Machine-learning estimates, not calculations

{"formula": "TiIr₃(111)/NdTe(100) interface", "xc": "estimated r²SCAN+rVV10", "W_sep [J/m²]": 2.51}
{"formula": "Pnma LaScO3(100) on Pnma LaLuO3(100)", "xc": "estimated r²SCAN+rVV10", "W_sep [J/m²]": 2.8}
{"formula": "Hf(0001)/anatase-structured TiO₂(001) interface", "xc": "estimated r²SCAN+rVV10", "remark": "this method failed a lab check: a work of adhesion's change between two substrates", "W_sep [J/m²]": 2.75}
{"formula": "Ti(0001)/TiC(100) interface", "xc": "estimated r²SCAN+rVV10", "W_sep [J/m²]": 4.02}